At the ML-r2SCAN level, Ag1 Ru4 Y5 (P3212) shows a formation energy with spin-orbit coupling of -0.33 eV/atom.